Wherever a method is named below, the value is a machine-learned estimate of what it would give, not a calculation or measurement. Some random noise has been added.

If ML-predicted r²SCAN+rVV10 is used for RuAl(110) on ZrO$_2$(111) (baddeleyite structure) with P at a coverage of 1/4 ML between them (remark: this method failed a lab check: a work of adhesion's change between two substrates), the resulting work of adhesion (energy per area to part the interface into relaxed surfaces, leaving the impurity where the energy is lower) is 0.3 J/m².
ML-predicted r²SCAN+rVV10 predicts the interfacial work of separation (both surfaces relaxed, impurity retained by the one that binds it more strongly) for Zr-terminated CaZrO$_3$(010) (orthorhombic perovskite structure) covered first with S at an areal density of 7.3 nm^-2 and then with Ru(0001) (remark: this method failed a lab check: a work of adhesion's change between two substrates) to be 0.7 J/m².
Next is a single Sn atom replacing W with an added Fe atom on top of the layer as its nearest neighbour in 1L-WSe$_2$, where ML-predicted HSE puts the pairing energy (isolated neutral defects minus neutral pair, positive if bound) at 3.0 eV.
For the work of adhesion (energy per area to part the interface into relaxed surfaces, leaving the impurity where the energy is lower) of Pd(001) on W-terminated W$_2$B(001) (CuAl2 structure) with 6.5 N atoms per square nanometre between them (remark: not checked against measurements), ML-predicted r²SCAN yields 2.47 J/m².
ML-predicted r²SCAN predicts the segregation energy per dopant atom for WNi$_4$ on Si(001) with the Ge-on-Si substitution at the interface (remark: an idealized interface) to be about -0.2 eV.
For the ($\mathrm{Pt_{i}}$–$\mathrm{Sc_{i}}$) defect complex in wurtzite AlN, ML-predicted HSE gives the pairing energy for neutral defects (isolated defects minus complex) as about 2.3 eV.
If you need the stepwise interstitial binding energy for one Ru atom in an interstitial position bound to the vacancy-centred Mg3V cluster in germanium (remark: all defects neutral), ML-predicted HSE gives about 2.1 eV.
The ML-predicted r²SCAN prediction for the bulk-to-interface segregation energy of an interface between CuAl and Si(111) containing substitutional Te on the Si site (remark: an idealized interface) is about -1.91 eV.
In this work, the E_bind for neutral defects (energy cost of separating the pair) for interstitial N next to interstitial Zr in zinc-blende GaP (F-43m) at the ML-predicted HSE level is 3.17 eV.
For the complex formed by an O self-interstitial and a Si atom occupying an O lattice site in o-hafnium oxide (Pca2<sub>1</sub>, #29), the binding energy E<sub>b</sub> (neutral pair from neutral constituents, positive = bound) expected from ML-predicted HSE is about 3.7 eV.
